A fitted model's guesses for known or invented materials (not first-principles results)

With ML-r2SCAN+rVV10 with HSE06 band edges, we obtain for a cubic LiTl (110) contact to cubic BAs (110) (remark: this method failed a lab check) a φ_Bn of 1.5 eV.

With ML-r2SCAN+rVV10 with HSE06 band edges, we obtain for a cubic CoSi2 (110) contact to orthorhombic KAuO2 (011) (remark: this method failed a lab check) a φ_Bn of 1.1 eV.

With ML-r2SCAN+rVV10 with HSE06 band edges, we obtain for Pmmn CuTe(001) on Pm-3m BaZrO3(100), fit 2 (remark: this method failed a lab check) a φ_Bn of 3.2 eV.

Calculations on P-31c Ti3O(0001) on P63/mmc GaS(0001) with ML-r2SCAN+rVV10 with HSE06 band edges (remark: this method failed a lab check) yield a φ_Bn of 1.4 eV.